# Values estimated by a neural network for known or invented materials (not calculations)

According to ML-r²SCAN+rVV10 with HSE06 band edges, a BaNb₄O₆(001)/MgTi₂O₅(001) Schottky contact (remark: this method failed a lab check) has a p-SBH of 3.76 eV.

According to ML-r²SCAN+rVV10 with HSE06 band edges, a TmTl(110)/hexagonal Si₃N₄(0001) Schottky contact (remark: this method failed a lab check; 4f levels left out) has a p-SBH of 2.15 eV.

According to ML-r²SCAN+rVV10 with HSE06 band edges, I4/m Ti5Se4(100) on P-3m1 MgCl2(0001) (remark: this method failed a lab check) has a p-SBH of 5.50 eV.

According to ML-r²SCAN+rVV10 with HSE06 band edges, a NbB₂(112̄0)/cubic CdS(110) Schottky contact (remark: this method failed a lab check) has a p-SBH of 2.10 eV.

At the ML-r²SCAN+rVV10 with HSE06 band edges level, a β-Co(111)/cubic CdS(110) Schottky contact (remark: this method failed a lab check) shows a p-SBH of 2.21 eV.

According to ML-r²SCAN+rVV10 with HSE06 band edges, P-31c Ti3O(0001) on Cmcm DyCl3(001) (remark: this method failed a lab check; 4f levels left out) has a p-SBH of 4.29 eV.

At the ML-r²SCAN+rVV10 with HSE06 band edges level, P42/mnm IrO2(100) on Ia-3 Sc2O3(110) (remark: this method failed a lab check) shows a p-SBH of 2.65 eV.

According to ML-r²SCAN+rVV10 with HSE06 band edges, a Ti₂O(011̄1)/PtP₂(100) Schottky contact (remark: this method failed a lab check) has a p-SBH of 0.66 eV.

According to ML-r²SCAN+rVV10 with HSE06 band edges, Cmcm SrSn(010) on P63/mmc LaSeF(0001) (remark: this method failed a lab check) has a p-SBH of 2.64 eV.

At the ML-r²SCAN+rVV10 with HSE06 band edges level, a CuS₂(110)/CsBr(110) Schottky contact (remark: this method failed a lab check) shows a p-SBH of 1.55 eV.

At the ML-r²SCAN+rVV10 with HSE06 band edges level, Cmcm CaAg(001) on Pnma YScO3(100) (remark: this method failed a lab check) shows a p-SBH of 4.46 eV.

At the ML-r²SCAN+rVV10 with HSE06 band edges level, a NiSi(001)/RuS₂(100) Schottky contact (remark: this method failed a lab check) shows a p-SBH of 1.53 eV.

According to ML-r²SCAN+rVV10 with HSE06 band edges, a TiIr₃(110)/ZnSe(110) Schottky contact (remark: this method failed a lab check) has a p-SBH of 1.49 eV.

At the ML-r²SCAN+rVV10 with HSE06 band edges level, a Mo(110)/4H SiC(112̄0) Schottky contact (remark: this method failed a lab check) shows a p-SBH of 1.76 eV.

According to ML-r²SCAN+rVV10 with HSE06 band edges, a NbSi₂(101̄0)/La₂O₂S(011̄1) Schottky contact (remark: this method failed a lab check) has a p-SBH of 3.06 eV.

According to ML-r²SCAN+rVV10 with HSE06 band edges, an Au(100)/GaP(100) Schottky contact (remark: this method failed a lab check) has a p-SBH of 0.72 eV.